- triclinic Y8NiIn23O48 (P1): ML-r²SCAN predicted band gap 0.91 eV
- hexagonal ErCd2 (P6/mmm): ML-r²SCAN (remark: 4f levels left out) predicted band gap 0.00 eV
- triclinic C12H9BrN2O2S (P-1): ML-r²SCAN+rVV10 predicted band gap 2.67 eV
- triclinic NaPt2Br8 (P-1): ML-r²SCAN+rVV10 predicted band gap 0.03 eV